Estimates from a network trained on simulations:

When Ga₂O₃(100) (C2/m) covered by CdGeAs₂(110) (I-42d) is calculated with ML-r2SCAN+rVV10 with HSE06 band edges, the conduction offset (film less substrate) is -0.64 eV.
We ran ML-r2SCAN+rVV10 with HSE06 band edges on CaF₂(111) (Fm-3m) covered by Sr₄P₂O(101) (I4/mmm) and found that its conduction offset (film less substrate) is -1.22 eV.
When YCuS₂(001) (Pnma) covered by CsCuO(110) (Cmcm) is calculated with ML-r2SCAN+rVV10 with HSE06 band edges, the conduction offset (film less substrate) is 1.34 eV.
When Ga₂O₃(100) (C2/m) covered by In₄Se₃(010) (Pnnm) is calculated with ML-r2SCAN+rVV10 with HSE06 band edges, the conduction offset (film less substrate) is -0.20 eV.
When Sb₂Te₂Se(0001) (R-3m) covered by La₂O₂S(0001) (P-3m1) is calculated with ML-r2SCAN+rVV10 with HSE06 band edges, the conduction offset (film less substrate) is 2.93 eV.
When Sb₂Te₂Se(0001) (R-3m) covered by PrSF(001) (P4/nmm) is calculated with ML-r2SCAN+rVV10 with HSE06 band edges (remark: 4f levels left out), the conduction offset (film less substrate) is -0.08 eV.
When Cu₂O(111) (Pn-3m) covered by ZnF₂(110) (P4₂/mnm) is calculated with ML-r2SCAN+rVV10 with HSE06 band edges, the conduction offset (film less substrate) is 0.37 eV.
We ran ML-r2SCAN+rVV10 with HSE06 band edges on Pna21 ZnGeN2(010) on Fm-3m MnSe(100) and found that its conduction offset (film less substrate) is -0.49 eV.